compound	space group	case	method	result
CuHfF6	C2/m	-	ML-DFT (r2SCAN)	effective mass of holes 18 m_0
Ga2GeTe	I-42d	temp. 300 K	ML-DFT (r2SCAN)	lattice thermal conductivity κ_pure of isotopically pure material 11 W m⁻¹ K⁻¹
YBO3	Cmcm	at 300 K	ML-DFT (r2SCAN)	lattice thermal conductivity κ_pure of isotopically pure material 8 W m⁻¹ K⁻¹
FeAsB	Fmmm	(151) face	ML-DFT (r2SCAN)	workfunction 4.9 eV